ML-r²SCAN gives Ba14Ca3Te2Rh5 in P3m1, #156 a predicted band gap of 0.00 eV.
ML-r²SCAN gives LaNb2C3 in P63/mmc, #194 a predicted band gap of 0.00 eV.